formula	functional	remark	result
In0.3125Ga0.6875P–AlAs0.625P0.375 heterointerface on GaP(001)	ML-HSE06 + spin-orbit coupling	this method failed a lab check	conduction band offset of AlAs0.625P0.375 with respect to In0.3125Ga0.6875P -0.5 eV
In0.3125Ga0.6875As0.3125Sb0.6875/ZnS0.125Te0.875 on Al0.8125Ga0.1875Sb(001)	ML-HSE06 + spin-orbit coupling	this method failed a lab check	conduction band offset of ZnS0.125Te0.875 with respect to In0.3125Ga0.6875As0.3125Sb0.6875 0.9 eV